Machine-learning estimates, not calculations

Q: What does ML-r²SCAN+rVV10 give for NbTe2(10-1) (C2/m) on top of Ca2Ge(001) (Pnma) (remark: this method failed a lab check: work of separation)?
A: The W_sep is 0.89 J/m2.

Q: What does ML-r²SCAN+rVV10 give for Mo3Ge(100) (Pm-3n) on top of MgPd(100) (Pm-3m)?
A: The W_sep is 3.6 J/m2.

Q: What does ML-r²SCAN+rVV10 give for Pm-3m ScRh3(111) on Fm-3m Cu(100)?
A: The W_sep is 3.59 J/m2.

Task: estimate the ML-r²SCAN+rVV10 result for Zn(0001) on V2O5(001) (shcherbinaite structure) (remark: this method failed a lab check: a work of adhesion's change between two substrates).
Answer: W_sep 0.66 J/m2

Task: estimate the ML-r²SCAN+rVV10 result for W5Si3(100) (I4/mcm) on top of HfSiS(001) (P4/nmm).
Answer: W_sep 1.32 J/m2

Task: estimate the ML-r²SCAN+rVV10 result for Nb4AlC3(0001) (P63/mmc) on top of Sn(110) (I41/amd).
Answer: W_sep 3.07 J/m2

Task: estimate the ML-r²SCAN+rVV10 result for PtAl(111) (P213) on top of ZrTe5(010) (Cmcm).
Answer: W_sep 1.19 J/m2

Task: estimate the ML-r²SCAN+rVV10 result for Fm-3m YSb(100) on Fm-3m Na2S(110) (remark: this method failed a lab check: work of separation).
Answer: W_sep 0.82 J/m2